Properties predicted by machine learning

Within ML-RPBE, the (111) surface plane of RuSc3N in #221 is found to have an E_ads(N) from RPBE of -1.8 eV.